{"compound": "LiAmSnBr5", "space_group": "R3c, No. 161", "method": "ML-DFT (r2SCAN)", "ε_∞": 4.3}